Surrogate-model predictions

Task: estimate the surrogate r²SCAN+rVV10 result for a Zr₂Si(101)/Ta₃B₂(110) stack.
Answer: work of separation 4.6 J m-2

Q: What does surrogate r²SCAN+rVV10 give for a Hf₂Si(001)/Zr₂Si(001) stack?
A: The work of separation is 5.04 J m-2.